ML-HSE06 predicts that substitutional Fe on the In site in InAlAs2 (indium aluminum arsenide) (space group I-42d, #122) (remark: further charges may be stable) has a transition level above valence band (0/-1) of 0.63 eV. ML-r²SCAN with HSE06 band edges predicts that a missing Ge atom in AlGe2P (space group R3m, #160) (remark: further charges may be stable) has a transition level above valence band (0/-1) of 0.55 eV. ML-DD-RSH-CAM gives a missing O atom in Sc4Mo3CO13 (space group R3m, #160) (remark: further charges may be stable) a transition level above valence band (0/-1) of 4.28 eV. ML-HSE06 predicts that Sb vacancy in SrSb2O6 (space group P-31m) (remark: further charges may be stable) has a transition level above valence band (0/-1) of 2.79 eV. ML-r²SCAN+rVV10 with HSE06 band edges gives substitutional N on the Te site in scandium sesquitelluride (space group Fddd, #70) (remark: further charges may be stable) a transition level above valence band (0/-1) of 0.00 eV. ML-HSE06 gives substitutional K on the Ba site in Ba3CaSi2 (barium calcium silicide) (space group Ibam, #72) (remark: further charges may be stable) a transition level above valence band (0/-1) of 0.00 eV. ML-DD-RSH-CAM gives an As antisite on the O site in silver orthoarsenate (space group Pmn21, #31) (remark: further charges may be stable) a transition level above valence band (0/-1) of 1.96 eV. ML-r²SCAN with HSE06 band edges gives substitutional Ge on the vanadium site in potassium vanadium trioxide (space group Cm, #8) (remark: further charges may be stable) a transition level above valence band (0/-1) of 2.04 eV. ML-r²SCAN with HSE06 band edges gives a missing S atom in Sc5AsS6 (space group P1, #1) (remark: further charges may be stable) a transition level above valence band (0/-1) of 1.51 eV. ML-r²SCAN with HSE06 band edges gives substitutional vanadium on the Y site in cubic KY3F10 (remark: further charges may be stable) a transition level above valence band (0/-1) of 6.65 eV. ML-HSE06 predicts that K on Ba's site in BaSi2O5 (space group C2/c) (remark: further charges may be stable) has a transition level above valence band (0/-1) of 0.82 eV. ML-HSE06 gives C on As's site in Ta4Co5As5 (space group I-4) (remark: further charges may be stable) a transition level above valence band (0/-1) of 1.16 eV.